# Approximate values from a learned model for known or invented materials

When triclinic Sr5Hf2ReO11 in #2 is calculated with ML-DFT-r2SCAN, the c-axis hole mass mh,c is 4.6 m0.
We ran ML-DFT-r2SCAN on AgPaHfO5 in C2/c and found that its c-axis hole mass mh,c is 2.73 m0.
We ran ML-r²SCAN+rVV10 on Mn9H14AgN5S3 in P63/m and found that its c-axis hole mass mh,c is 2.86 m0.
We ran ML-r²SCAN+rVV10 on tetragonal LaOAt in #129 and found that its c-axis hole mass mh,c is 2.19 m0.
We ran ML-r²SCAN+rVV10 on Cs3MgCl5 in Ibam and found that its c-axis hole mass mh,c is 8.7 m0.
When orthorhombic AcRhO3 in #62 is calculated with ML-DFT-r2SCAN, the c-axis hole mass mh,c is 1.83 m0.
We ran ML-r²SCAN+rVV10 on PuP2O6F2 in P-3m1 and found that its c-axis hole mass mh,c is 11.3 m0.
When orthorhombic Ba4CaV2O10 in #62 is calculated with ML-DFT-r2SCAN, the c-axis hole mass mh,c is 11.0 m0.
We ran ML-r²SCAN+rVV10 on monoclinic Ca6SmTe3I9 in #14 and found that its c-axis hole mass mh,c is 1.63 m0.
We ran ML-DFT-r2SCAN on orthorhombic AgCrGeSe2S2 in #44 and found that its c-axis hole mass mh,c is 1.17 m0.
We ran ML-DFT-r2SCAN on triclinic Gd2AsO5 in #2 and found that its c-axis hole mass mh,c is 3.4 m0.
We ran ML-DFT-r2SCAN on orthorhombic Zr3UNi2S5O5 in #56 and found that its c-axis hole mass mh,c is 6.9 m0.
When Sr5Se4Te in I4/mmm is calculated with ML-r²SCAN+rVV10, the c-axis hole mass mh,c is 1.51 m0.
When rhombohedral SrNi(TeO4)2 in #148 is calculated with ML-r²SCAN+U, the c-axis hole mass mh,c is 7.5 m0.
We ran ML-DFT-r2SCAN on Mg2(PS4)Br in Pna21 and found that its c-axis hole mass mh,c is 3.1 m0.
When orthorhombic GaAl3P4 in #31 is calculated with ML-DFT-r2SCAN, the c-axis hole mass mh,c is 1.08 m0.
When orthorhombic Rb2Al3I3 in #62 is calculated with ML-r²SCAN+rVV10, the c-axis hole mass mh,c is 1.58 m0.
We ran ML-DFT-r2SCAN on orthorhombic CaAl4S7 in #31 and found that its c-axis hole mass mh,c is 3.9 m0.
When Li2UO4 in Pbca is calculated with ML-DFT-r2SCAN, the c-axis hole mass mh,c is 3.0 m0.
When monoclinic NaKTeF6 in #4 is calculated with ML-DFT-r2SCAN, the c-axis hole mass mh,c is 11.0 m0.
We ran ML-DFT-r2SCAN on Tm(HGeO2)3 in R3m and found that its c-axis hole mass mh,c is 5.6 m0.
When Ca5Ho8Zn4O21 in I4/m is calculated with ML-DFT-r2SCAN, the c-axis hole mass mh,c is 1.29 m0.
We ran ML-r²SCAN+rVV10 on orthorhombic CaGdCuSe3 in #63 and found that its c-axis hole mass mh,c is 1.14 m0.
When Sr2US5 in Pnma is calculated with ML-DFT-r2SCAN, the c-axis hole mass mh,c is 4.4 m0.